Calculated results with some random noise added

{"formula": "zinc-blende ZnS", "case": "Zn vacancy", "xc": "approximate HSE06", "0/-2 level, VBM-referenced [eV]": 0.62}
{"formula": "diamond cubic Si", "sg": "Fd-3m", "case": "Sn substituting for Si beside Al in place of one Si atom", "xc": "approximate HSE06", "remark": "Al_Si–Sn_Si(+1) may not be converged; Al_Si–Sn_Si(0) may not be converged; at or just beyond a band edge in HSE06", "transition level below conduction band (+1/0) [eV]": 1.29}
{"formula": "4H-SiC", "case": "B on C's site next to interstitial H", "xc": "approximate HSE06", "remark": "at or just beyond a band edge in HSE06", "+1/0 level below the conduction band minimum [eV]": 3.05}
{"formula": "zinc-blende GaAs", "case": "first-neighbour pair formed by Ga occupying one As site and Li at an interstitial site", "xc": "approximate HSE06", "location of ε(+1/0) above the valence band edge [eV]": 0.29}
{"formula": "α-Al2O3", "case": "N on O's site next to Zr on Al's site", "xc": "approximate HSE06", "charge-conserving binding energy for N_O(+1) + Zr_Al(+1) → N_O–Zr_Al(+2) [eV]": -0.28}
{"formula": "β-Ga2O3", "case": "nearest-neighbor pair of Li in place of one Ga atom and Cl in place of one O atom", "xc": "approximate HSE06", "binding energy of the +1 complex [eV]": 1.41}
{"formula": "monoclinic HfO2", "sg": "P21/c", "case": "F substituting for O paired with Si substituting for Hf", "xc": "approximate HSE06", "complex binding energy with E_F at mid-gap [eV]": 0.69}
{"formula": "InGaZnO4", "sg": "P2/m", "case": "Ga substituting for Zn paired with the In monovacancy at nearest-neighbour distance, an ordered alloy", "xc": "approximate HSE06", "remark": "Ga_Zn–v_In(+2) can rearrange into a lower defect; the host may rearrange around Ga_Zn–v_In(+2); a lower state of Ga_Zn–v_In(+2) may be missing; Ga_Zn–v_In can rearrange into a lower defect; the host may rearrange around v_In(0)", "binding energy (positive if they attract) (Ga_Zn(+1) + v_In(0) + h⁺ → Ga_Zn–v_In(+2)) [eV]": 0.43}
{"formula": "MgO", "case": "-2 state of the C_O–V_O complex, rock-salt", "xc": "approximate HSE06", "kinetic barrier to long-range diffusion (in all three dimensions) [eV]": 4.88}
{"formula": "wurtzite GaN", "sg": "P63mc", "case": "As on N's site next to Mn on Ga's site", "xc": "approximate HSE06", "+1/0 level, VBM-referenced [eV]": 0.86}
{"formula": "rutile TiO2", "case": "-5 state of Ti-site La with an adjacent Ti vacancy", "xc": "approximate HSE06", "remark": "The guest and the vacancy have formal charges of one sign, so they may repel, and be kept together only by the definition", "migration energy (in all three dimensions) [eV]": 2.21}
{"formula": "α-quartz SiO2", "case": "complex of Ga occupying one Si site and one Sn atom in place of a host Si atom at nearest-neighbour separation", "xc": "approximate HSE06", "binding energy associated with Ga_Si(0) + Sn_Si(0) → Ga_Si–Sn_Si(0) [eV]": 0.06}
{"formula": "HfZrO4", "sg": "Pc", "case": "La_Hf-La_Hf complex, an ordered alloy", "xc": "approximate HSE06", "remark": "the host may rearrange around La_Hf–La_Hf(0); La_Hf–La_Hf(-2) can rearrange into a lower defect; La_Hf–La_Hf can rearrange into a lower defect", "ε(0/-2) above the valence band maximum [eV]": 1}
{"formula": "ZB InP", "case": "nearest-neighbor pair of an oxygen atom occupying a phosphorus site and beryllium at an indium site", "xc": "approximate HSE06", "charge-conserving binding energy for Be_In(-1) + O_P(+1) → Be_In–O_P(0) [eV]": 1.09}
{"formula": "WS2", "sg": "P63/mmc", "case": "Ru migration by the interstitial mechanism, bulk 2H, charge 0, unpaired electrons: 2", "xc": "approximate r2SCAN", "migration barrier (within the (0 0 1) plane) [eV]": 1.01}